compound; method; interface energy [J/m²]
Y3Si5 on 3C-SiC(001); ML-r²SCAN; 1.9
Ti on AlGaAs2(001); ML-r²SCAN; -0.7
Ti2Pd3 on ZnO(10-10); ML-r²SCAN; -1.2
ZrPt3 on AlSb(110); ML-r²SCAN; 0.3
PdPb2 on CdZnTe2(001); ML-r²SCAN; 0.4
LaB6 on AlN(0001); ML-r²SCAN; 2.5
Nb3In on H-terminated diamond(110); ML-r²SCAN; 0.6
TiZn3 on GaN(10-10); ML-r²SCAN; 0.5